Learned estimates of DFT results for real and hypothetical materials (not first-principles results):

| formula | space group | theory | enthalpy of formation [eV per atom] |
|---|---|---|---|
| Ag12Zn12In11TiSe36 | Cm, monoclinic | ML-r²SCAN+rVV10 | -0.59 |
| Rb7TbFe6Se2(PSe4)8 | P-1, triclinic | ML-r²SCAN+U | -0.65 |
| MnPdPt | Pm, monoclinic | ML-r²SCAN | -0.50 |
| BeAl2SnN4 | I-42m, tetragonal | ML-r²SCAN | -1.01 |